# Surrogate-model predictions for possibly hypothetical materials (not first-principles results)

At the ML-HSE06 with spin–orbit coupling level, Al0.375Ga0.625As0.8125P0.1875/AlAs0.375Sb0.625 on InAs(110) (remark: this method failed a lab check) shows a valence band discontinuity ΔEv (positive if higher in Al0.375Ga0.625As0.8125P0.1875) of 0.01 eV. At the ML-HSE06 with spin–orbit coupling level, the InxAl1−xAs (x = 0.6875)/InxAl1−xAs (x = 0.4375) heterojunction grown on InAs(001) (remark: this method failed a lab check) shows a valence band discontinuity ΔEv (positive if higher in In0.6875Al0.3125As) of 0.05 eV. At the ML-HSE06 with spin–orbit coupling level, GaAs0.125P0.875/Zn0.4375Mg0.5625S on ZnS(001) (remark: this method failed a lab check) shows a valence band discontinuity ΔEv (positive if higher in GaAs0.125P0.875) of 1.72 eV. At the ML-HSE06 with spin–orbit coupling level, the MgS1−xTex (x = 0.625)/GaSb heterojunction grown on InP(001) (remark: this method failed a lab check) shows a valence band discontinuity ΔEv (positive if higher in MgS0.375Te0.625) of -1.62 eV. At the ML-HSE06 with spin–orbit coupling level, the Cd0.75Mg0.25S0.5Se0.5/Hg0.125Cd0.875S0.9375Se0.0625 heterojunction grown on GaAs(110) (remark: this method failed a lab check) shows a valence band discontinuity ΔEv (positive if higher in Cd0.75Mg0.25S0.5Se0.5) of 0.06 eV. According to ML-HSE06 with spin–orbit coupling, the AlSb/In0.3125Al0.6875As0.5625Sb0.4375 heterojunction grown on GaSb(110) (remark: this method failed a lab check) has a valence band discontinuity ΔEv (positive if higher in AlSb) of 0.15 eV. At the ML-HSE06 with spin–orbit coupling level, the In0.5Ga0.5As0.5P0.5/InxGa1−xAs (x = 0.5625) heterojunction grown on InP(110) (remark: this method failed a lab check) shows a valence band discontinuity ΔEv (positive if higher in In0.5Ga0.5As0.5P0.5) of -0.15 eV. At the ML-HSE06 with spin–orbit coupling level, the Si1−xGex (x = 0.4375)/Si0.21875Ge0.6875Sn0.09375 heterojunction grown on GaAs(110) (remark: this method failed a lab check) shows a valence band discontinuity ΔEv (positive if higher in Si0.5625Ge0.4375) of -0.37 eV. According to ML-HSE06 with spin–orbit coupling, the Si0.78125Ge0.1875Sn0.03125/Hg0.1875Zn0.1875Mg0.625S0.625Se0.375 heterojunction grown on Si0.5Ge0.5(001) (remark: this method failed a lab check) has a valence band discontinuity ΔEv (positive if higher in Si0.78125Ge0.1875Sn0.03125) of 1.39 eV. At the ML-HSE06 with spin–orbit coupling level, the AlxGa1−xAs (x = 0.5)/In0.5Al0.25Ga0.25P heterojunction grown on GaAs(001) (remark: this method failed a lab check) shows a valence band discontinuity ΔEv (positive if higher in Al0.5Ga0.5As) of 0.34 eV. At the ML-HSE06 with spin–orbit coupling level, the AlxGa1−xAs (x = 0.1875)/Al0.4375Ga0.5625As0.625P0.375 heterojunction grown on InP(110) (remark: this method failed a lab check) shows a valence band discontinuity ΔEv (positive if higher in Al0.1875Ga0.8125As) of 0.21 eV. According to ML-HSE06 with spin–orbit coupling, In0.1875Al0.1875Ga0.625N/In0.1875Al0.5Ga0.3125N on GaN(10−10) (remark: this method failed a lab check) has a valence band discontinuity ΔEv (positive if higher in In0.1875Al0.1875Ga0.625N) of 0.16 eV.